Estimated by a model fitted to DFT

* hafnium oxide (Pca2_1, No. 29), P substituting for O paired with Zr substituting for Hf: ML-predicted HSE06 binding energy (neutral pair from neutral constituents, isolated defects minus complex) 0.04 eV
* 4H-silicon carbide (P6_3mc, No. 186), Ag substituting for Si paired with Cl substituting for C: ML-HSE06 (remark: shallow levels aren't counted) acceptor ionization energy (0/-) 2.19 eV
* α-alumina, C substituting for O paired with Cl at an interstitial site: ML-HSE06 binding energy (C(O)^{•} + Cl(i)^{•} → (C(O)-Cl(i))^{••}, isolated defects minus complex) 2.76 eV